# Surrogate-model predictions for known or invented materials

With ML-HSE06, we obtain for an O vacancy in RuCu2O5 (No. 12) (remark: further charges may be stable) an ε(+/0) − Ev of 0.92 eV. With ML-r2SCAN+rVV10, we obtain for glassy In25.8Mg8.1Sn6.5O59.7 (remark: a learned potential made the glass) a density of 6.30 g cm⁻³. Calculations on the (10-12) K3SiF7 surface (No. 189) (from the bulk band edges) with ML-r2SCAN yield an ionisation energy of 7.08 eV. With an ML model of a dielectric-dependent hybrid + SOC, we obtain for the YInO3/NaSbO3 heterojunction on a (001) KTaO3 substrate (remark: this method failed a lab check) a valence band step from NaSbO3 to YInO3 of 0.73 eV.